# A fitted model's guesses for materials that may not exist

According to ML-r2SCAN meta-GGA, a-Ca25.4Ta12.3Hf2O60.2 (remark: a learned potential made the glass) has a static relative permittivity of 15.2.
At the ML-HSE06 hybrid DFT level, Zr on B's site in CaCoB14 in Imma (remark: further charges may be stable) shows a (+1/0) level relative to the valence band maximum of 1.30 eV.
According to ML-HSE06 hybrid DFT, Te on Sc's site in Mg2Sc2Te5 in P-1 (remark: further charges may be stable) has a (0/-1) level relative to the valence band maximum of 0.63 eV.
At the ML-HSE06 hybrid DFT level, Ca2MgAsN in P21/m shows an optical dielectric constant of 6.80.
At the ML-r2SCAN+rVV10 level, MgY2Se4 in Pnma shows an effective mass (holes) of 0.88 m_e.
According to ML-r2SCAN+rVV10, amorphous In6Ge79Te15 (remark: a learned potential made the glass) has an E-modulus of 61 GPa.
According to ML-r2SCAN with HSE06 band edges, Ta2B/Si(111) (remark: this method failed a lab check) has a φ_Bn of 0.46 eV.
At the ML-r2SCAN meta-GGA level, the (10-14) surface of Ta2CO in R-3m shows an E_surf of 1.25 J/m2.
At the ML-HSE06 hybrid DFT level, Sb on F's site in CaMgSbF in P4/nmm (remark: further charges may be stable) shows a (0/-1) level relative to the valence band maximum of 1.45 eV.
According to ML-DFT (PBEsol), PtNb2Te4 in P21/m has a ΔE_f of -0.44 eV atom⁻¹.
According to ML-HSE06 hybrid DFT, amorphous Y37Si33Sc30 oxide (remark: a learned potential made the glass) has an estimated electronic band gap taking tail states into account of 5.52 eV.
At the ML-r2SCAN+rVV10 with HSE06 band edges level, an InGaSb2(100) [P-4m2] [zincblende (110)]/BaCu2O2(001) [I41/amd] stack shows a valence-band edge of InGaSb2 above that of BaCu2O2 of 1.07 eV.
According to ML-r2SCAN+rVV10 with HSE06 band edges, an Ag3PS4(100) [Pmn21]/Ba2SnO4(001) [I4/mmm] stack has a valence-band edge of Ag3PS4 above that of Ba2SnO4 of 0.69 eV.
At the ML-HSE06 hybrid DFT level, the point defect V_{Mo} in wurtzite-derived Zn3MoN4 (remark: further charges may be stable) shows a (0/-1) level relative to the valence band maximum of 2.59 eV.
According to ML-r2SCAN meta-GGA, ordered GeSbBr0.5Cl0.5O2 in P-1 (T/K = 300) has a κ_L (isotopically pure) of 1.13 W/(m K).
According to ML-r2SCAN meta-GGA, a neutral S vacancy in RaCuS in Cmcm (S-rich) has a formation energy of 4.22 eV.
At the ML-r2SCAN with HSE06's shift level, amorphous Ta57Zr24Hf12Ti7 oxide (remark: a learned potential made the glass; this method failed a lab check) shows an estimated E_Tauc of 4.61 eV.
At the ML-r2SCAN with HSE06 band edges level, SrSi/AlGaN2(0001) (remark: this method failed a lab check) shows a φ_Bn of 0.57 eV.
According to ML-r2SCAN+U, copper tungstate in I41/a has a K_0 of 142 GPa.
At the ML-r2SCAN meta-GGA level, the (0001) surface of Ba2RhPtGa6 in R-3m shows an E_surf of 0.82 J/m2.
At the ML-r2SCAN meta-GGA level, ZrO2 with a largely disordered TiZr metal gate (remark: a learned potential made the glass; this method failed a lab check) shows a WF_eff of 3.61 eV.
According to ML-r2SCAN meta-GGA, Pd5CuAu4 in P4/mmm has a ΔE_f of -0.10 eV atom⁻¹.
At the ML-r2SCAN+rVV10 level, NiGeSe3 in C2/m shows an electron effective mass of 0.50 m_e.
At the ML-r2SCAN with HSE06's shift level, amorphous As35Ge12Sb13Se40 (remark: a learned potential made the glass; this method failed a lab check) shows an estimated E_Tauc of 1.11 eV.
At the ML-r2SCAN+rVV10 level, CdGeTe2 in P3m1 shows an effective mass (holes) of 0.66 m_e.
At the ML-r2SCAN+rVV10 level, GeSi2Se6 in Ibam shows an average lattice thermal conductivity κ_L at 300 K without isotope scattering (Boltzmann transport equation, r2SCAN) of 2.10 W/(m K).
At the ML-r2SCAN meta-GGA level, Li21Si4Mo3 in R-3m shows a ΔE_f of -0.06 eV atom⁻¹.
According to ML-r2SCAN meta-GGA, tungsten-nickel amorphous alloy (85 at.% W and 15 at.% Ni) (remark: a learned potential made the glass) has a density (d) of 16.65 g/cm^3.
At the ML-r2SCAN+rVV10 with HSE06 band edges level, monolayer PtS2 on TaN(100) (remark: this method failed a lab check) shows a φ_Bn of 1.13 eV.
According to ML-r2SCAN meta-GGA, YAgAuSi2 in I-4m2 (remark: without LO-TO splitting) has a highest Γ-point phonon frequency of 469 cm^-1.
At the ML-r2SCAN meta-GGA level, Rb2SrCl4 in I-42d shows a K_0 of 22.3 GPa.
According to ML-r2SCAN+rVV10, the (100) surface of Bi2TeS5 in Cmcm has a VBM depth below vacuum of 5.62 eV.